Surrogate-model predictions

The Ni_Hf substitutional defect next to substitutional Lu on the Hf site in monoclinic HfO2 was studied in ML-HSE06 (remark: shallow levels aren't counted), where its transition level above valence band (+1/0) equals 0.53 eV.